ML-r2SCAN+rVV10 gives non-crystalline zinc germanium tungsten silicon oxide (Zn0.6Ge0.19W0.11Si0.1O1.51) (remark: a learned potential made the glass) a density of 5.22 g/cm³.